Estimates, from a fitted model

For each compound: ML-estimated lattice thermal conductivity [W/(m K)]; ML-estimated thermal conductivity [W/(cm K)]; ML-estimated bulk modulus B [GPa]; ML-estimated Debye characteristic temperature [kelvins]
LiGeAs: 4.06 0.041 41 300
AgZnSbS3: 0.89 0.0056 37 210
Bi0.34Sb1.66Te3: 1.05 0.012 39 170
MoIS: 7.4 0.043 49 250
In2Ba5As6: 0.96 0.009 40 200
Ga2Cs2P2Se9: 0.71 0.008 17 160
Pnma PrMnAs: 4.12 0.023 72 280
SiFeAu: 4.99 0.09 160 300
Lu0.03Dy0.97Ni0.74Bi1.76: 1.68 0.11 77 180
ScSb2Al5: 3.23 0.23 68 310
NbAlIr2: 8.6 0.20 260 330
Bi2Be2Eu (P-3m1, No. 164): 6.5 0.061 45 210
Sr5SiFe2O5: 2.28 0.016 80 350
GaEuP: 2.58 0.028 54 270
GdSi2Tl2: 3.84 0.15 59 200
GeAs3YS7: 1.23 0.010 29 250
GeBi3GaTe7: 0.458 0.0063 37 160
Bi2Cd2Yb: 1.64 0.020 43 140
Al2Ba3P4: 1.48 0.015 46 280
SiAsSe3: 1.70 0.017 22 190
Ba0.92Fe4Sb11.54As0.5: 1.81 0.018 90 290
TaCoPb: 6.7 0.064 150 290
Mn12K7Sb12: 2.07 0.030 27 190
La0.267Ba0.623Fe4Sb12.02: 1.58 0.018 90 300